Estimated by a model fitted to DFT

Crystal  Case  Method  Remark  Energy of the -3/-4 transition above the valence band top [eV]
monoclinic HfO2  Ca_Hf-Ni_Hf complex  ML-predicted HSE06  shallow levels aren't counted  2.28